Rough figures, taken from calculations and perturbed at random.

With approximate HSE06+SOC, the conduction band step from MgS to Al0.75Ga0.25As0.9375Sb0.0625 for MgS/Al0.75Ga0.25As0.9375Sb0.0625 grown on Ge(110) (remark: this method failed a lab check: barrier for electrons) is about -0.12 eV.
Q: What is the approximate dielectric-dependent hybrid+SOC conduction band step from SrSn0.5Ti0.5O3 to Sr0.5Pb0.5TiO3 for SrSn0.5Ti0.5O3/Sr0.5Pb0.5TiO3 on KTaO3(001) (remark: this method failed a lab check: barrier for electrons)? A: about -1.48 eV.
Question: For CdTe/Cd0.25Mg0.75Te on CdTe(001), what is the conduction band step from CdTe to Cd0.25Mg0.75Te in approximate HSE06+SOC? Answer: 0.44 eV.
If approximate HSE06+SOC is used for GaAs0.5Sb0.5/In0.25Ga0.75As on InP(001), the resulting conduction band step from GaAs0.5Sb0.5 to In0.25Ga0.75As is about -0.6 eV.
The entry for MgS0.5625Se0.4375/GaAs0.5625P0.4375 on Ge(110) (remark: this method failed a lab check: barrier for electrons) records the approximate HSE06+SOC conduction band step from MgS0.5625Se0.4375 to GaAs0.5625P0.4375 as -0.54 eV.
Approximate dielectric-dependent hybrid+SOC predicts the conduction band step from KTa0.25Nb0.75O3 to LaScO3 for KTa0.25Nb0.75O3/LaScO3 grown on KTa0.25Nb0.75O3(001) (remark: this method failed a lab check: barrier for electrons) to be about 3.00 eV.
In approximate dielectric-dependent hybrid+SOC, the conduction band step from BiSc0.5Lu0.5O3 to Sr0.5Pb0.5SnO3 associated with BiSc0.5Lu0.5O3/Sr0.5Pb0.5SnO3 grown on BiSc0.5Lu0.5O3(001) (remark: this method failed a lab check: barrier for electrons) is about -0.66 eV.
Q: What is the approximate HSE06+SOC conduction band step from CdS to InAs0.25P0.75 for CdS/InAs0.25P0.75 on Hg0.1875Cd0.8125S(110) (remark: this method failed a lab check: barrier for electrons)? A: about -0.1 eV.
Approximate HSE06+SOC conduction band step from InAs0.4375P0.5625 to InP for InAs0.4375P0.5625/InP grown on InP(110): about 0.0 eV.
System: InAs/In0.25Ga0.75As0.3125Sb0.6875 grown on AlP0.25Sb0.75(001); functional: approximate HSE06+SOC; conduction band step from InAs to In0.25Ga0.75As0.3125Sb0.6875: about 0.60 eV.
With exchange and correlation described by approximate HSE06+SOC, the conduction band step from Al0.5Ga0.5As0.625P0.375 to In0.375Al0.625P for Al0.5Ga0.5As0.625P0.375/In0.375Al0.625P grown on GaAs(001) is -0.12 eV.
The approximate dielectric-dependent hybrid+SOC number for the conduction band step from KNbO3 to Ca0.5Pb0.5ZrO3 of KNbO3/Ca0.5Pb0.5ZrO3 on SrZr0.75Sn0.25O3(001) (remark: this method failed a lab check: barrier for electrons) is 2.05 eV.
Note on InAs/Al0.375Ga0.625Sb grown on InAs(001): conduction band step from InAs to Al0.375Ga0.625Sb with approximate HSE06+SOC is 1.21 eV.
The conduction band step from InAs to InAs0.375P0.625 for InAs/InAs0.375P0.625 on InAs(001), according to approximate HSE06+SOC, is about 0.75 eV.
